Estimated by a model fitted to DFT

* α-Al2O3 (space group R-3c), Na on Al's site next to a vacancy of O: estimated HSE06 binding energy E<sub>b</sub> (positive if bound) for Na<sub>Al</sub><sup>2-</sup> + Va<sub>O</sub><sup>1+</sup> -> (Na<sub>Al</sub>-Va<sub>O</sub>)<sup>1-</sup> 1.97 eV
* aluminium nitride (AlN), tantalum-iron pair (Ta<sub>Al</sub>–Fe<sub>i</sub>): estimated HSE06 binding energy E<sub>b</sub> (positive if bound) for E<sub>F</sub> = E<sub>v</sub> + E<sub>g</sub>/2 -0.12 eV